# Neural-network predictions for known or invented materials (not first-principles results)

Calculations on S on P's site in Sr5Ca10Ge3P6 [F-43m] with ML-r2SCAN with HSE06 band edges (remark: further charges may be stable) yield a transition level above valence band (+1/0) of 1.2 eV. Calculations on Br1 F2 Rh1 [C2/m] with ML-r2SCAN+rVV10 yield a predicted band gap of 1.4 eV. Calculations on the PdSn4/GaN(0001) contact with ML-DFT-r2SCAN yield an interface energy of 1.3 J/m². Calculations on a Pd(001)/Nb2O5(111) stack with ML-r2SCAN+rVV10 (remark: this method failed a lab check) yield a work of separation of 1.1 J/m². Calculations on scandium arsenate [Cmcm] with ML-DFT-r2SCAN yield an electronic permittivity of 3.5. Calculations on a N-for-O substitution (N_O) in Ba1 O7 Si2 Zn2 [Cmcm] with ML-r2SCAN with HSE06 band edges (remark: further charges may be stable) yield a transition level above valence band (+1/0) of 0.6 eV. Calculations on Ta3Te4 (2L) with ML-r2SCAN+rVV10 (remark: this method failed a lab check) yield a work of separation of 0.39 J/m². With ML-HSE06 + SOC, we obtain for the interface of InAs0.9375Sb0.0625 with Cd0.875Mg0.125S0.8125Se0.1875 (substrate: InP(110)) (remark: this method failed a lab check) a hole barrier from the first layer into the second of 1.6 eV.